Estimates for ideal, clean interfaces

[surrogate r²SCAN+rVV10] orthorhombic CaAg(001) deposited on hexagonal gallium nitride (101̄0) (remark: this method failed a lab check: work of separation): W_sep = 2.01 J/m2
[surrogate r²SCAN+rVV10] kagome CoSn(0001) deposited on trigonal SrMg₂Sb₂(0001) (remark: this method failed a lab check: work of separation): W_sep = 1.63 J/m2